Learned estimates of DFT results for materials that may not exist

an ML model of an optimally tuned hybrid with spin-orbit coupling run on AlGa3BiAu3S8 (space group P42/mcm) finished: estimated E_gap = 1.93 eV
ML-DFT (r2SCAN) run on PaFe2Zn (space group P63/mmc) finished: incompressibility = 113 GPa
ML-DFT (r2SCAN) run on stack with a mixed oxide of scandium (75%) and gadolinium (25%) between amorphous SiO2 and amorphous HfO2 (remark: a learned potential made the glass; this method failed a lab check; the HfO2 is largely crystalline) finished: threshold voltage shift ΔVth = -0.209 V
ML-PBEsol with spin–orbit coupling run on ordered Ba2Sr0.5Ca0.5Zn2Bi2P2 (space group C2/m, No. 12) finished: intrinsic resistivity at 300 K = 59 μΩ-cm
ML-r2SCAN+rVV10 run on amorphous Se0.84Sb0.16 (remark: a learned potential made the glass) finished: mass density ρm = 4.64 g/cm³
ML-r2SCAN with HSE06's shift run on amorphous Se0.44Ti0.35Sb0.21 (remark: a learned potential made the glass; this method failed a lab check) finished: estimated band gap energy by the Tauc method = 1.58 eV
ML-r2SCAN+rVV10 run on film of trigonal MgBr2(0001) on tetragonal MnIr(101) (remark: this method failed a lab check) finished: work of separation W_sep = 0.40 J/m²
ML-r2SCAN+rVV10 run on Pnma GeS(001) on I4/mcm Ta5Ge3(110) (remark: this method failed a lab check) finished: work of separation W_sep = 2.64 J/m²
ML-DFT (r2SCAN) run on Mg0.81Cu0.12Ti0.07 glass (remark: a learned potential made the glass; the modulus is about 15% above a fully relaxed glass's) finished: tensile modulus = 45.0 GPa
ML-r2SCAN+rVV10 run on KSrCa3Fe8GaGe7 (space group I4mm, No. 107) finished: shear modulus μ = 29.4 GPa
ML-DFT (r2SCAN) run on Mo-Ta compound MoTa (space group I41/amd, No. 141), (101) surface finished: CO adsorption energy (r2SCAN) = -2.74 eV
ML-DFT (r2SCAN) run on Mo0.46B0.31Al0.16W0.07 glass (remark: a learned potential made the glass; the modulus is about 15% above a fully relaxed glass's) finished: tensile modulus = 231 GPa
ML-DFT (r2SCAN) run on Li4Ni5B10Ru6 (space group Pmn21, No. 31) finished: shear modulus μ = 112 GPa
ML-RPBE run on Rh2Ti3Se7S (space group P1), (01-1) surface finished: adsorption energy of CO calculated with the RPBE functional = -1.03 eV
ML-DFT (r2SCAN) run on Rb2NiTeO6 (space group P31, No. 144) finished: effective mass of holes = 15.0 m_e
ML-DFT (r2SCAN) run on ZrP2O7(0001) surface (space group P63/m, No. 176), from the bulk band edges finished: valence band maximum below the vacuum level = 8.39 eV
ML-DFT (r2SCAN) run on RbBa5Ge3O9 (space group P-1) (remark: without LO-TO splitting) finished: ω_max(Γ) = 725 cm⁻¹
ML-r2SCAN+rVV10 with HSE06 band edges run on film of monoclinic Y2SiO5(10-1) on rhombohedral B6P(01-12) finished: valence band offset ΔEv (positive if lower in B6P) = -2.78 eV
ML-r2SCAN+rVV10 run on Rb4Tc3H8OsI32 (space group Pm, No. 6) finished: formation enthalpy = -0.40 eV per atom
ML-hybrid DFT (HSE06) run on Sr2Tb2Cr3MoSe12(001) surface (space group C2/m, No. 12), from the bulk band edges (remark: 4f levels left out) finished: valence band maximum below the vacuum level = 4.10 eV
ML-r2SCAN+U run on lithium lead cobalt oxide (LiPbCoO4) (space group Imma, No. 74), neutral point defect Va_O, oxygen-rich environment finished: defect formation energy = 2.18 eV
ML-r2SCAN+rVV10 run on Ga5P3Se2S (space group Pmm2, No. 25), T/K = 300 finished: κL (isotopically pure) = 17.2 W/mK
ML-HSE06 with spin-orbit coupling run on CsTh2As2P (space group P-3m1) finished: estimated E_gap = 0.95 eV
ML-DFT (r2SCAN) run on a-Al2O3–VTi interface (remark: a learned potential made the glass; this method failed a lab check) finished: effective work function (EWF) = 3.73 eV
ML-DFT (r2SCAN) run on SbTaO4 (space group Cmmm, No. 65) finished: shear modulus μ = 70 GPa
ML-DFT (r2SCAN) run on beta-Ca, isolated Sb solute atom finished: enthalpy of solution from the pure element = -2.17 eV
ML-r2SCAN, quasi-harmonic to first order run on Mg2Co3AlS8 (space group R-3m) finished: average linear CTE at room temperature (r2SCAN) = 6.8 ppm/°C
ML-r2SCAN with HSE06 band edges run on interface between BeCu and Si(001), with interfacial Ga (remark: this method failed a lab check) finished: n-type barrier height = 0.53 eV
an ML model of a dielectric-dependent hybrid with spin–orbit coupling run on interface of Sr0.5Pb0.5Hf0.5Ge0.5O3 with SrSnO3, strained to BaTiO3 (001) (remark: this method failed a lab check) finished: valence band offset ΔEv (positive if lower in SrSnO3) = 1.43 eV
ML-r2SCAN with HSE06 band edges run on CaYAsS (space group R3m, No. 160), point defect Te_S (remark: further charges may be stable) finished: (+1/0) charge transition level above the VBM = 0.01 eV
ML-HSE06 with spin–orbit coupling run on interface of AlAsP (P content 81.25%) with ZnCdS (Zn content 62.5%), strained to AlAs (001) (remark: this method failed a lab check) finished: conduction band offset ΔEc (positive if lower in AlAs0.1875P0.8125) = -0.04 eV
ML-r2SCAN+rVV10 run on AlGaMo3Se6S3 (space group P-3m1, No. 164), paired Ga-on-Se and Se-on-Ga antisites, charge: 0 finished: energy cost of swapping two nearby atoms = 3.62 eV